# A fitted model's guesses for possibly hypothetical materials (not simulated directly)

ML-r²SCAN run on MnCo₃Al₂ (space group P3̄m1, trigonal) finished: bulk modulus B = 186 GPa
ML-r²SCAN run on niobyl phosphate (space group P2₁/c, monoclinic) finished: bulk modulus B = 76 GPa